Approximate values from a learned model for real and hypothetical materials.

With ML-HSE06 hybrid DFT, we obtain for RbZrIn2CoS6 in P-1 an estimated VBM–CBM gap of 1.9 eV. With ML-HSE06 hybrid DFT, we obtain for NbMoAsO2F10 in P1 an ion-clamped dielectric constant of 2.3. Calculations on GaZnCN₃ in No. 9 with ML-r2SCAN+rVV10 yield a r2SCAN-BTE orientationally averaged lattice thermal conductivity at 300 K in the isotopically pure limit of 19 W/mK. With ML-r2SCAN meta-GGA, we obtain for a CrNi electrode on amorphous HfO₂ (remark: a learned potential made the glass; this method failed a lab check) an effective workfunction Φ_eff of 4.2 eV. With ML-r2SCAN meta-GGA, we obtain for AlP3N6 in P21/c an effective mass of a hole (m*h) of 2.1 m₀. With ML-r2SCAN+rVV10, we obtain for the Au(001)/Fe2P-structured Pd₂Si(112̄1) interface (remark: this method failed a lab check) a work of separation (WoS) of 2.6 J/m^2. Calculations on the (010) face of K₃Mg₆Zn₂As₃Ru₃Au₈ in No. 38 with ML-r2SCAN meta-GGA yield a surface formation energy of 0.4 J/m^2. With ML-r2SCAN with HSE06 band edges, we obtain for an aluminum monovacancy in AlSi₃N₅ in No. 11 (at the allowed chemical potentials that minimize its formation energy) (remark: further charges may be stable) a formation energy ΔEf with the Fermi level at the center of the bandgap of 4.7 eV. With ML-r2SCAN meta-GGA, we obtain for the (001) face of Rh₁₀Pt₂IrCo₂Zn in No. 3 a work function Φ of 4.9 eV. With ML-r2SCAN with HSE06's shift, we obtain for amorphous Sb₀.₁₁Te₀.₇₂Se₀.₀₉S₀.₀₈ (remark: a learned potential made the glass; this method failed a lab check) an estimated Tauc gap of 0.6 eV. Calculations on an amorphous SiO₂–HfO₂ dielectric stack incorporating a layer of Al–Yb–O with cation fractions of 75% Al and 25% Yb with ML-r2SCAN meta-GGA (remark: a learned potential made the glass; this method failed a lab check; the HfO2 is largely crystalline) yield a ΔVt of 0.04 V. With ML-HSE06 hybrid DFT, we obtain for the (150) face of ZrInCoSe₃ in No. 63 (from the bulk band edges) an E_vac − E_VBM of 5.1 eV.